Output of a DFT surrogate for real and hypothetical materials (not simulated directly)

[ML-r2SCAN] monoclinic Y6Ni10Ge9 (space group P2_1/m, monoclinic), Ge/Ni site exchange, charge: 0: site-exchange energy for two neighboring atoms = 1.19 eV
[ML-r2SCAN] tetragonal Hf2Ir (space group I4/mmm, tetragonal), Ir/Hf site exchange, charge: 0: site-exchange energy for two neighboring atoms = 3.30 eV
[ML-r2SCAN+rVV10] orthorhombic PbGeS2 (space group Pmc2_1, orthorhombic), Pb/Ge site exchange, charge: 0: site-exchange energy for two neighboring atoms = 0.08 eV
[ML-r2SCAN] tetragonal Mg2Ga2AgZn5 (space group P4/mbm, tetragonal), Ga/Zn site exchange, charge: 0: site-exchange energy for two neighboring atoms = 0.00 eV
[ML-r2SCAN] orthorhombic TaPt6Cu5 (space group Cmmm, orthorhombic), Cu/Ta site exchange, charge: 0: site-exchange energy for two neighboring atoms = 0.09 eV
[ML-r2SCAN] AgZn3Al (space group Cm), Ag and Al on each other's sites, charge: 0: site-exchange energy for two neighboring atoms = -0.11 eV
[ML-r2SCAN] Nb3Ga5Pd2O19 (space group Pc), Ga and Nb on each other's sites, charge: 0: site-exchange energy for two neighboring atoms = 0.20 eV
[ML-r2SCAN] tetragonal Ca4Mg7Ge6 (space group I422, tetragonal), Ca/Mg site exchange, charge: 0: site-exchange energy for two neighboring atoms = 0.99 eV
[ML-r2SCAN] CsAu2Zn (space group R-3m), Cs and Au on each other's sites, charge: 0: site-exchange energy for two neighboring atoms = 2.69 eV
[ML-r2SCAN] orthorhombic MgTa2O6 (space group Pnma, orthorhombic), Mg/Ta site exchange, charge: 0: site-exchange energy for two neighboring atoms = 1.53 eV
[ML-r2SCAN] SrGa4O7 (space group C2/c), Sr and Ga on each other's sites, charge: 0: site-exchange energy for two neighboring atoms = 3.41 eV
[ML-r2SCAN] anti-cotunnite Mg2Sn, Mg/Sn site exchange, charge: 0: site-exchange energy for two neighboring atoms = 1.39 eV